Machine-learning estimates for materials that may not exist

ML-r2SCAN+U+rVV10 run on LiMnSnO4 in Imma (remark: without LO-TO splitting) finished: highest Γ-point phonon frequency = 679 1/cm